Crystal	Symmetry	Case	Theory	Remark	Result
o-MAX TiMo₂AlC₂	-	interstitial Al (Alᵢ) diffusion, path: the easiest	ML-r2SCAN on a learned potential's paths	-	diffusion barrier 0.18 eV
GdBiS₃	No. 62	vanadium incorporated on the Gd sublattice	ML-r2SCAN+rVV10 with HSE06 band edges	further charges may be stable	trap level Et − Ev (-/0) 1.28 eV
AlZr₂Te₄	No. 122	-	ML-r2SCAN+rVV10	-	plasma frequency 1.73 eV
CaMn₂O₄	No. 57	-	ML-hybrid DFT (HSE06)	-	ε∞ 4.70
Y₃PdPtAgSr₃	No. 174	-	ML-DFT (r2SCAN)	-	bulk modulus K 42.2 GPa
amorphous Ba20Si10Se70	-	-	ML-DFT (r2SCAN)	a learned potential made the glass	DC dielectric constant 12.2
MnZrO₃(101̄1)	No. 148	-	ML-r2SCAN+U	-	ionisation energy 5.51 eV
Ac₂SiI₂	No. 166	-	ML-r2SCAN+rVV10	-	electron effective mass m* 0.42 m0
CaNdAlO4	Pnma	-	ML-DFT (r2SCAN)	without LO-TO splitting	top zone-centre optical mode 806 1/cm
CsRbCl₂F₂	No. 107	-	ML-DFT (r2SCAN)	-	hole effective mass 5.0 m0
melt-quenched amorphous Si₂₀.₄Sr₁₄.₁La₂.₄Mg₂.₄O₆₀.₈	-	-	an ML model of a learned potential	-	mass density 3.52 g/cm3
potassium in gold at 800 K	-	-	ML-DFT (r2SCAN)	-	Gibbs free energy of grain boundary segregation -0.92 eV
F4̄3m ErNiSb(110) with a P3̄m1 Ge₂Sb₂Te₅(0001) overlayer	-	-	ML-r2SCAN+rVV10 with HSE06 band edges	4f levels left out	valence band step from ErNiSb to Ge₂Sb₂Te₅ -0.15 eV
Cu2Ti7O16	P-4b2	Sb on Ti's site, in the growth that favours it most	ML-r2SCAN with HSE06 band edges	further charges may be stable	defect formation enthalpy with the Fermi energy at midgap -0.36 eV
K3TaO4	I-43m	P on O's site	ML-r2SCAN with HSE06 band edges	further charges may be stable	trap level Et − Ev (0/+) 2.49 eV
La₈Ag₂In	No. 12	-	ML-hybrid DFT (HSE06)	-	estimated band gap 0.00 eV
Ga₂Al₃SeI₉	No. 1	-	ML-DFT (r2SCAN)	-	formation energy from the elements -0.71 eV atom⁻¹
amorphous aluminum-zirconium (64 at.% Al and 36 at.% Zr, 2.270 g/cm3)	-	-	ML-DFT (r2SCAN)	a learned potential made the glass	DC dielectric constant 16.6
melt-quenched amorphous gallium-germanium-silicon-selenium (5 at.% Ga, 29 at.% Ge, 28 at.% Si and 38 at.% Se)	-	-	ML-r2SCAN+D3	a learned potential made the glass	formation energy per atom -0.14 eV atom⁻¹
melt-quenched amorphous Al₂₇.₃Ti₁₀.₆O₆₂.₁	-	-	ML-r2SCAN+rVV10	a learned potential made the glass	Young's modulus E 152 GPa
Rh₂CuSn	No. 6	-	ML-DFT (r2SCAN)	-	estimated band gap 0.00 eV
Si₃As₂(101̄6)	No. 194	-	ML-r2SCAN+rVV10	-	surface energy per unit area 0.76 J/m2
Sr₂NiWO₆ (strontium nickel tungstate)	No. 225	-	ML-DFT (r2SCAN)	-	formation energy from the elements -2.63 eV atom⁻¹
Zn₂TeSe	No. 115	N incorporated on the Te sublattice	ML-hybrid DFT (HSE06)	further charges may be stable	trap level Et − Ev (-/0) 0.04 eV